Properties predicted by machine learning for real and hypothetical materials

At the ML-HSE06 level, Hf10Tl8Ga4PbO32 (C2/c) shows a predicted electronic band gap of 3.02 eV.
According to ML-HSE06, Sr6ZnNb2S12 (C2/m) has a predicted electronic band gap of 1.18 eV.
According to an ML model of an optimally tuned hybrid with spin-orbit coupling, Na3TlTm2O6 (Pmc21) (remark: 4f levels left out) has a predicted electronic band gap of 3.67 eV.
According to ML-HSE06, V2W3O14 (P2_1/c) has a predicted electronic band gap of 2.61 eV.
At the ML-HSE06 level, Be3AlV2O8 (Cmmm) shows a predicted electronic band gap of 1.84 eV.
According to ML-HSE06, ErCoB4 (Pbam) (remark: 4f levels left out) has a predicted electronic band gap of 0.00 eV.
According to ML-HSE06, CuGa8Sn7F40 (C2) has a predicted electronic band gap of 2.87 eV.
According to ML-DD-RSH-CAM with spin-orbit coupling, K4LiTl4AgF10 (P3) has a predicted electronic band gap of 5.68 eV.
At the ML-HSE06 level, CuRhVO6 (P-42_1m) shows a predicted electronic band gap of 0.23 eV.
According to ML-HSE06, CaPuBr6 (C2/m) has a predicted electronic band gap of 1.97 eV.
At the ML-HSE06 level, Rb4CuNbAs2 (C2/m) shows a predicted electronic band gap of 0.63 eV.
At the ML-HSE06 level, MnAl4Te2 (P-3m1) shows a predicted electronic band gap of 0.00 eV.
According to ML-HSE06, LaTiNbO6 (P312) has a predicted electronic band gap of 4.93 eV.
According to ML-HSE06, Ca6ZrZn3Fe4Pb2O24 (Pm) has a predicted electronic band gap of 0.06 eV.
At the ML model of an optimally tuned hybrid with spin-orbit coupling level, Ac3AgSiS7 (P6_3) shows a predicted electronic band gap of 3.35 eV.
At the ML-HSE06 level, RbSrBiO3 (P213) shows a predicted electronic band gap of 4.56 eV.
At the ML-HSE06 level, Sr4SiP4 (P-43n) shows a predicted electronic band gap of 1.93 eV.
According to ML-HSE06, Zn3S2 (P-42_1m) has a predicted electronic band gap of 1.57 eV.
At the ML-HSE06 level, CdAlAsSe (Pmn2_1) shows a predicted electronic band gap of 2.00 eV.
At the ML-HSE06 level, Ra2Ba4Au3Sb3 (P-3m1) shows a predicted electronic band gap of 0.92 eV.
According to ML-HSE06, C12Sn2TcSiO32 (Fmm2) has a predicted electronic band gap of 2.98 eV.
At the ML-HSE06 level, Y16B3Te8As3Se2 (R-3m) shows a predicted electronic band gap of 0.00 eV.
At the ML-HSE06 level, NaGd(CN2)2 (P2_1/m) shows a predicted electronic band gap of 4.56 eV.
According to ML-HSE06, Li2(OH)Cl (Pnma) has a predicted electronic band gap of 6.87 eV.